Estimates, from a fitted model

orthorhombic Cs2MgGe0.6Sn2.4Se8 (P212121) displays an ML-estimated band-gap energy of 2.04 electron-volts.